Ni4B3SnO12 (R3)
functional: ML-r2SCAN meta-GGA
saturation magnetisation μ_0M_s: 0.253 T

calcium cobalt carbide CaCoC2 (Amm2)
functional: ML-r2SCAN meta-GGA
saturation magnetisation μ_0M_s: 0.005 T

LiGa2CuP4Pt3 (Pm)
functional: ML-r2SCAN+rVV10
saturation magnetisation μ_0M_s: 0.016 T

Zr6CuPt (I4/mmm)
functional: ML-r2SCAN meta-GGA
saturation magnetisation μ_0M_s: 0.029 T